Provenance: each value below was estimated by a machine-learned model emulating the named method, and none was calculated or measured. Some random noise has been added.

The short answer is that the estimated HSE06 hybrid DFT sequential binding energy (energy with which the preformed neutral cluster holds one further neutral interstitial) for the defect in α-Ge made by adding one B atom in an interstitial position to a dopant-vacancy complex of composition Si2V is about 6.2 eV.
For the Bi_Ge-Ag_Ge complex in Ge, the binding energy Eb for neutral pair from neutral constituents (energy cost of separating the pair) at the estimated HSE06 hybrid DFT level of theory is 1.28 eV.
For the Zr_i defect attached to a vacancy decorated with two Sb on adjacent substitutional sites in diamond-cubic Ge (Fd-3m, cubic), the trapping energy (energy released when the neutral cluster binds one more neutral interstitial) expected from estimated HSE06 hybrid DFT is about 2.13 eV.
In the estimated HSE06 hybrid DFT description of the carbon–tungsten complex (C_{i}–W_{Si}) in Si, the pairing energy (energy cost of separating the pair) for neutral defects is 2.71 eV.
For Al incorporated on the Ge sublattice complexed with vanadium at an interstitial site in zinc-blende Si0.5Ge0.5 (alloy in an ordered configuration), estimated HSE06 hybrid DFT gives the Eb for neutral defects (positive if bound) as 1.6 eV.
For a vacancy with two S and two In on neighbouring lattice sites in diamond cubic Si (Fd-3m), we find the estimated HSE06 hybrid DFT vacancy-dopant cluster binding energy (amount by which the neutral cluster lies below all its isolated neutral parts) to be about 8.27 eV.
Estimated HSE06 hybrid DFT | an interstitial Cu atom attached to a vacancy with two B on neighbouring lattice sites in diamond cubic Si (Fd-3m) (remark: all defects neutral) | interstitial trapping energy | 3.3 eV
We consider Cu on Ge's site next to In on Ge's site in zinc-blende SiGe (F-43m, an ordered alloy), for which the estimated HSE06 hybrid DFT binding energy Eb (neutral defects, positive if bound) is 0.5 eV.
Estimated HSE06 hybrid DFT | a Fe$_{i}$-Ta$_{i}$ pair in diamond cubic elemental silicon | binding energy (positive if they attract) (between neutral defects) | about 1.6 eV
We consider a complex of the Fe interstitial and a Re substitutional on Ge in zinc-blende SiGe (ordered alloy phase), for which the estimated HSE06 hybrid DFT binding energy (isolated defects minus complex) for neutral defects is 1.6 eV.
The entry for the As(Ge)–Au(Ge) complex in diamond-cubic Ge records the estimated HSE06 hybrid DFT binding energy (positive if they attract) (between neutral defects) as 0.8 eV.
With estimated HSE06 hybrid DFT, the complex binding energy (positive if bound) for neutral pair from neutral constituents for the complex formed by Mn at a substitutional site and a Fe interstitial (Mn_Ge–Fe_i) in diamond-cubic germanium is about 2.1 eV.
